# Predictions of a model fitted to DFT for possibly hypothetical materials (not first-principles results)

When Sr(SCN)<sub>2</sub> (C2/c, monoclinic) is calculated with ML-r2SCAN (remark: without LO-TO splitting), the highest zone-center phonon is 2085 cm-1.

When Na<sub>5</sub>AlNi<sub>3</sub>Mo<sub>4</sub>O<sub>23</sub> (R-3m, rhombohedral) is calculated with ML-r2SCAN+U (remark: without LO-TO splitting), the highest zone-center phonon is 994 cm-1.

When BiRuO<sub>4</sub> (P-1, triclinic) is calculated with ML-HSE06 (remark: without LO-TO splitting), the highest zone-center phonon is 762 cm-1.

When CaHfO<sub>4</sub> (P-1, triclinic) is calculated with ML-r2SCAN (remark: without LO-TO splitting), the highest zone-center phonon is 954 cm-1.